Estimates, from a fitted model

Columns: ML-estimated transverse sound velocity [km/s]; ML-estimated volume per atom V₀ [Å³]
LuIrSb | 2.09 20.5
Ba0.92Ni4Sb4.5Sn7.5 | 2.35 22.9
Li₃As₀.₂P₀.₈ | 4.45 14.96
C2/m Hf2Cr2C3 | 3.39 11.57
Imm2 Zn₁.₉₆SiGe₀.₀₄H₂O₅ | 2.75 11.54
TiCoP | 4.47 12.35
Nd₃Al₅O₁₂ | 4.32 11.36
ZnTiRh₂Sb₂ | 2.46 18.31
Mn₀.₃₇₁Cd₀.₇Ag₀.₀₂Zn₀.₀₀₉Te | 1.55 32.1
La3Eu5O12 | 2.76 15.73
Rb₂AgCl₃ | 1.50 30.9
BaTm₃AgAs₄ | 2.38 24.7
Cu2.9Ag0.1SbSe4 | 1.98 22.7
K4AuCl7 | 1.54 28.8
V₃Se | 3.58 13.61
Nb₃AlN₂ | 4.04 12.84
Fe₁.₅Ni₁.₅C | 2.96 9.81
MgZrNi2Sb2 | 2.82 18.51
Fm3̄m Cs₂NaSb | 1.21 41.9
CuCdGaS₃ | 2.43 20.7
MnNb₂N | 3.58 13.09
P6₃mc BaGaAsO | 2.49 22.8
Im3̄ Ba₀.₉₂Ni₄Sb₆.₂₇Sn₅.₇₃ | 2.45 23.2
Yb₂Te₃ | 1.68 31.7